compound & theory & work of separation without relaxation [J/m^2] \\
\hline
1L-SnSe supported on Zn(0001) & ML-r2SCAN+rVV10 & 0.59 \\